According to ML-r2SCAN+rVV10 shifted to the HSE06 gap, Zr2I3Cl3 [P-62m] has a refractive index at 589 nm of 1.76.

According to ML-r2SCAN+rVV10 shifted to the HSE06 gap, Cs3Sr2CeSe6 [C2/m] has a refractive index at 589 nm of 2.48.

At the ML-r2SCAN shifted to the HSE06 gap level, Cs3Ca3Zr2TiO9F3 [P-62m] shows a refractive index at 589 nm of 1.84.

According to ML-r2SCAN+rVV10 shifted to the HSE06 gap, Ba3OSe2 [C2/c] has a refractive index at 589 nm of 2.23.

According to ML-r2SCAN shifted to the HSE06 gap, Ra2ZrO4 [Pbam] has a refractive index at 589 nm of 2.05.

According to ML-r2SCAN+rVV10 shifted to the HSE06 gap, N14H12O6S3 [C2/c] has a refractive index at 589 nm of 1.71.

At the ML-r2SCAN+rVV10 shifted to the HSE06 gap level, Si6H8BaN6O8 [P-1] shows a refractive index at 589 nm of 1.65.

At the ML-r2SCAN shifted to the HSE06 gap level, Sr3RaIrO6 [R-3c] shows a refractive index at 589 nm of 1.74.

According to ML-r2SCAN+rVV10 shifted to the HSE06 gap, C14H18Cl2AgN2 [P-4b2] has a refractive index at 589 nm of 1.78.

According to ML-r2SCAN+rVV10 shifted to the HSE06 gap, C6H6P4O2 [P-1] has a refractive index at 589 nm of 1.99.

According to ML-r2SCAN shifted to the HSE06 gap, ordered Cs0.25Rb0.75Ga [R-3m] has a refractive index at 589 nm of 3.70.

According to ML-r2SCAN shifted to the HSE06 gap, AsO(PO4) [P4/n] has a refractive index at 589 nm of 1.78.

According to ML-r2SCAN+U shifted to the HSE06 gap, SrTiMn2PbBr5F6 [P-1] has a refractive index at 589 nm of 1.88.

At the ML-r2SCAN+rVV10 shifted to the HSE06 gap level, RaDy2Se4 [Pnma] shows a refractive index at 589 nm of 2.66.

According to ML-r2SCAN+rVV10 shifted to the HSE06 gap, FeC5N2H5I [P-1] has a refractive index at 589 nm of 1.98.

At the ML-r2SCAN shifted to the HSE06 gap level, Na3LiY4Al4O14 [P-31c] shows a refractive index at 589 nm of 1.73.

At the ML-r2SCAN+rVV10 shifted to the HSE06 gap level, Cd4AsTe2At [I-42m] shows a refractive index at 589 nm of 3.05.

According to ML-r2SCAN+rVV10 shifted to the HSE06 gap, Pb2Bi2Se5 [P-3m1] has a refractive index at 589 nm of 5.49.

According to ML-r2SCAN+rVV10 shifted to the HSE06 gap, C14H9I2NO [P21] has a refractive index at 589 nm of 2.03.

According to ML-r2SCAN shifted to the HSE06 gap, NaCo2AgF12 [P1] has a refractive index at 589 nm of 2.05.

At the ML-r2SCAN shifted to the HSE06 gap level, FeF3 [R-3c] shows a refractive index at 589 nm of 1.61.

At the ML-r2SCAN+rVV10 shifted to the HSE06 gap level, Mg(H2PO2)2 [C2/c] shows a refractive index at 589 nm of 1.61.

At the ML-r2SCAN+rVV10 shifted to the HSE06 gap level, Fr2NbBr6 [Fm-3m] shows a refractive index at 589 nm of 1.96.

At the ML-r2SCAN+rVV10 shifted to the HSE06 gap level, TlCrSe3 [P21/m] shows a refractive index at 589 nm of 3.99.

According to ML-r2SCAN+rVV10 shifted to the HSE06 gap, Ba2ZnAsP [P21/m] has a refractive index at 589 nm of 3.65.

At the ML-r2SCAN+rVV10 shifted to the HSE06 gap level, RbBaBr3 [R-3] shows a refractive index at 589 nm of 1.67.

At the ML-r2SCAN shifted to the HSE06 gap level, CsSm(SO4)2 [P-3m1] shows a refractive index at 589 nm of 1.56.

According to ML-r2SCAN+rVV10 shifted to the HSE06 gap, SrAgCrTe3 [P-4] has a refractive index at 589 nm of 3.13.

At the ML-r2SCAN+U shifted to the HSE06 gap level, ZnGa2TiO6 [P1] shows a refractive index at 589 nm of 2.10.

At the ML-r2SCAN+rVV10 shifted to the HSE06 gap level, Tl2CdMnCl6 [R-3] shows a refractive index at 589 nm of 2.02.

At the ML-r2SCAN+U+rVV10 shifted to the HSE06 gap level, MnZrCl6 [R-3] shows a refractive index at 589 nm of 1.98.

At the ML-r2SCAN+rVV10 shifted to the HSE06 gap level, C7H11MnN5S7 [P-1] shows a refractive index at 589 nm of 2.18.